Predictions of a model fitted to DFT for materials that may not exist:

With ML-r2SCAN, we obtain for Ca3Rh8Au (P-6) a bulk elastic modulus of 144 GPa.

Calculations on a neutral oxygen vacancy (VO) in monoclinic Cs2MgO4Si (Pc) (in the oxygen-rich limit) with ML-r2SCAN yield an E_f of 6.1 eV.

Calculations on cubic B6Co21Sc2 (Fm-3m) with ML-r2SCAN yield an electron-phonon resistivity at 300 K of 52 μΩ-cm.

Calculations on the (101) surface of CaAg10Ga2 (Fmmm) with ML-r2SCAN yield a surface formation energy of 0.9 J/m2.